Learned estimates of DFT results for known or invented materials.

Compound	Space group	Method	ΔE(VB1–VB2) [eV]
PoSe$_{2}$	P$\bar{3}$m1, trigonal	ML-r2SCAN+rVV10	0.919